Machine-learning estimates, not calculations

* monoclinic hafnium(IV) oxide (space group P21/c), interstitial Cu atom complexed with an interstitial F atom: ML-estimated HSE06 Eb (Cu_i (q = -1) + F_i (q = -1) → (Cu_i-F_i) (q = -2), positive means attraction) 0.22 eV
* wurtzite gallium mononitride (space group P63mc), substitutional Ba on the Ga site complexed with substitutional Si on the Ga site: ML-estimated HSE06 (remark: shallow levels aren't counted) (2+/1+) double donor level above the valence band 0.18 eV